Machine-learning estimates, not calculations

{"compound": "wurtzite BeO", "space_group": "P63mc", "system": "Hf on Be's site next to interstitial N", "method": "estimated HSE06", "binding energy, neutral complex from neutral partners [eV]": 5.01}
{"compound": "ZrO2", "space_group": "P42/nmc", "system": "In in interstitial configuration in charge state +3, tetragonal", "method": "surrogate HSE06", "migration enthalpy [eV]": 2.17}
{"compound": "β-Si3N4", "system": "phosphorus substituting for silicon paired with substitutional zirconium on the silicon sublattice", "method": "surrogate HSE06", "charge-neutral pair binding energy [eV]": 1.32}
{"compound": "zinc-blende ZnS", "system": "Zr_Zn + V_Zn complex [0]", "method": "ML-predicted r2SCAN", "diffusion barrier [eV]": 1.65}